Ca2Y13Lu3S4O38 (P-31m), evaluated at temperature T = 300 K by ML-r2SCAN meta-GGA -> isotopically pure κph 2.48 W/m·K
monolayer HfSe2/TiN(100) by ML-r²SCAN+rVV10 with HSE06 band edges (remark: this method failed a lab check) -> φBn 0.14 eV
Pt2B (Pnma) by ML-r2SCAN meta-GGA -> ΔEf -0.22 eV atom⁻¹
Al3FeCo6Cu10O20(001) (P-1) by an ML model of the study of adsorption in HSE06 (starting from r²SCAN's structures) -> HSE06 adsorption energy of H2O -0.88 eV
Sr2ZrF8 (C2/m) by ML-HSE06 hybrid DFT -> predicted band gap Eg 8.15 eV
P6422 TaSi2(0001) on R-3 Y6WO12(10-11) by ML-r²SCAN+rVV10 (remark: this method failed a lab check) -> work of separation (WoS) 1.71 J/m²
ordered Hg0.5Mg0.5S(11-20) (R3m) by ML-r2SCAN meta-GGA -> IP 6.08 eV
MgTaNbO6 (P21212) by ML-r2SCAN meta-GGA -> hole effective mass 4.7 m_e
C14H32B2GaO18 (P-1) by ML-r²SCAN+rVV10 -> ΔEf -0.83 eV atom⁻¹
Zr–Ta–Hf glass (44 at.% Zr, 37 at.% Ta and 19 at.% Hf) by ML-r2SCAN meta-GGA (remark: a learned potential made the glass) -> material density 11.12 g cm⁻³
amorphous Ge37Sn42Te21 by ML-r²SCAN+rVV10 (remark: a learned potential made the glass) -> Young's modulus 45.4 GPa
Na2SiTeSe2 (Cmc21) by ML-r2SCAN meta-GGA -> electronic dielectric permittivity εel (r2SCAN meta-GGA) 4.70
BaTiZr3O9 (P-6c2) by ML-r2SCAN meta-GGA (remark: without LO-TO splitting) -> maximum zone-center phonon frequency (no LO-TO splitting) 778 cm-1
Hg6H7NO2 (P-1) by ML-r²SCAN+rVV10 -> effective mass of electrons 0.36 m_e
Y6WO12 (R-3), O_i by ML-HSE06 hybrid DFT (remark: further charges may be stable) -> acceptor ionization energy (0/−1) 2.00 eV
Na2ZnO2 (P21/c) by ML-HSE06 hybrid DFT -> clamped-ion dielectric permittivity ε(∞) 3.02
H11C7S2N6 (P-1) by ML-r²SCAN+rVV10 -> rigidity modulus 6.3 GPa
Zr2GeO2 (Cmcm) by ML-r2SCAN meta-GGA -> bulk modulus B0 166 GPa
La4Mn3Sn4Pd3O26 (P-1) by ML-HSE06 hybrid DFT -> clamped-ion dielectric permittivity ε(∞) 5.32
amorphous Sc0.8Al0.2O1.5 on Ga2AsP by ML-r²SCAN with hybrid band edges (remark: a learned potential made the glass; this method failed a lab check) -> CBM of the insulator relative to the semiconductor 1.72 eV
LaS(100) (Fm-3m)/GeF2(100) (P212121) stack by ML-r²SCAN+rVV10 with HSE06 band edges (remark: this method failed a lab check) -> φBn 1.36 eV
Be2B2O5 (Pna21) by ML-r2SCAN meta-GGA -> bulk modulus B0 205 GPa
Cr2O3(SO4)2 (C2/c) by ML-GW (G0W0 from HSE06) -> predicted band gap Eg 2.86 eV
V2C/Si(110) contact, with interfacial S by ML-r2SCAN meta-GGA -> interfacial energy 0.90 J/m²